# A fitted model's guesses for materials that may not exist

## Ca3Mg2Ni13 in Pmm2
ML-r2SCAN results
predicted bandgap energy: 0.00 eV

## trigonal Sr5La2Pd17 in P-3m1, #164
ML-r2SCAN results
predicted bandgap energy: 0.00 eV